Estimated by a model fitted to DFT

Task: estimate the ML-estimated HSE06 result for the nearest-neighbour configuration of a single Hf atom replacing Si and Ga on the Si sublattice in 4H-SiC (P63mc).
Answer: fixed-charge binding energy for Ga_Si(-1) + Hf_Si(0) → Ga_Si–Hf_Si(-1) 0.01 eV

Task: estimate the ML-estimated HSE06 result for the C_O-W_Hf pair in polar orthorhombic HfO2.
Answer: charge-neutral pair binding energy 3.14 eV